Estimated by a model fitted to DFT

Q: What does ML-predicted r2SCAN+rVV10 give for W (110) (Im-3m)/tetragonal Sn (101)?
A: The work of interfacial separation is 2.97 J m⁻².

Q: What does ML-predicted r2SCAN+rVV10 give for I41/a CaMoO4(101) on P-3m1 MgBr2(0001)?
A: The work of interfacial separation is 0.26 J m⁻².

Q: What does ML-predicted r2SCAN+rVV10 give for hexagonal Ti (0001)/hexagonal Ru7B3 (0001)?
A: The work of interfacial separation is 6.4 J m⁻².

Q: What does ML-predicted r2SCAN+rVV10 give for Pm-3m HoHg(111) on P-3m1 La2O3(0001) (remark: this method failed a lab check: work of separation)?
A: The work of interfacial separation is 1.44 J m⁻².

Task: estimate the ML-predicted r2SCAN+rVV10 result for cubic Cu (110)/rhombohedral B6As (10-11) (remark: this method failed a lab check: work of separation).
Answer: work of interfacial separation 2.49 J m⁻²

Task: estimate the ML-predicted r2SCAN+rVV10 result for cubic BaF2 (110)/tetragonal Ba2CaWO6 (112).
Answer: work of interfacial separation 0.98 J m⁻²

Q: What does ML-predicted r2SCAN+rVV10 give for tetragonal TiGa3 (101)/cubic AuZn (110)?
A: The work of interfacial separation is 2.42 J m⁻².

Task: estimate the ML-predicted r2SCAN+rVV10 result for cubic Ti3AlC (100)/orthorhombic YGe3 (010).
Answer: work of interfacial separation 2.87 J m⁻²

Task: estimate the ML-predicted r2SCAN+rVV10 result for orthorhombic Cu3Al (021)/orthorhombic Cs2S (001) (remark: this method failed a lab check: work of separation).
Answer: work of interfacial separation 0.78 J m⁻²

Q: What does ML-predicted r2SCAN+rVV10 give for monoclinic Pt3Si (10-1)/cubic Ti3AlN (110)?
A: The work of interfacial separation is 5.15 J m⁻².

Task: estimate the ML-predicted r2SCAN+rVV10 result for tetragonal TiAl (101)/cubic LaB6 (111).
Answer: work of interfacial separation 3.42 J m⁻²

Q: What does ML-predicted r2SCAN+rVV10 give for orthorhombic Ru5Si3 (100)/cubic FeCo (110)?
A: The work of interfacial separation is 4.26 J m⁻².

Task: estimate the ML-predicted r2SCAN+rVV10 result for cubic Cs (100)/tetragonal TaRu (101).
Answer: work of interfacial separation 1.04 J m⁻²

Task: estimate the ML-predicted r2SCAN+rVV10 result for tetragonal InBi (001)/hexagonal NbAu2 (10-11).
Answer: work of interfacial separation 1.48 J m⁻²

Q: What does ML-predicted r2SCAN+rVV10 give for orthorhombic LaScO3 (100)/hexagonal MoSe2 (0001)?
A: The work of interfacial separation is 0.45 J m⁻².

Q: What does ML-predicted r2SCAN+rVV10 give for tetragonal In (110)/cubic Ti3AlN (100)?
A: The work of interfacial separation is 1.95 J m⁻².